Surrogate-model predictions

SiLaOx glass (Si:La = 86:14) was studied in ML-hybrid DFT (HSE06) (remark: a learned potential made the glass), where its estimated gap with tail states equals 5.92 eV.